Estimated by a model fitted to DFT

| formula | method | remark | W_sep [J m⁻²] |
|---|---|---|---|
| BaZrO3 (100)/cubic CdSe (100) interface | ML-r²SCAN+rVV10 | - | 1.01 |
| BaCl2 (100)/RuGa2 (111) interface | ML-r²SCAN+rVV10 | - | 0.47 |
| TiAlN2 (110) [rock salt (100)]/YSe (100) interface | ML-r²SCAN+rVV10 | - | 0.84 |
| NdTe (100)/Cu2ZnGeS4 (110) interface | ML-r²SCAN+rVV10 | this method failed a lab check: work of separation | 0.95 |
| Fm-3m TbAs(100) on Cmcm CrB(111) | ML-r²SCAN+rVV10 | - | 2 |
| NbSe2 (0001)/Te2O5 (100) interface | ML-r²SCAN+rVV10 | this method failed a lab check: work of separation | 0.39 |
| β-W (100)/Tm (10-10) interface | ML-r²SCAN+rVV10 | - | 3.86 |
| CoSi2 (111)/Pd2B (010) interface | ML-r²SCAN+rVV10 | - | 2.61 |
| Ag(001) on LaGaO3(010) (orthorhombic perovskite structure) | ML-r²SCAN+rVV10 | this method failed a lab check: a work of adhesion's change between two substrates | 1.49 |
| Fm-3m HfC(100) on Pm-3m Ca3SnO(110) | ML-r²SCAN+rVV10 | this method failed a lab check: work of separation | 0.92 |
| P63/mmc WSe2(0001) on I4/mmm Ba2ZrO4(001) | ML-r²SCAN+rVV10 | - | 0.41 |
| HfMo2 (111)/TiS2 (0001) interface | ML-r²SCAN+rVV10 | this method failed a lab check: work of separation | 3 |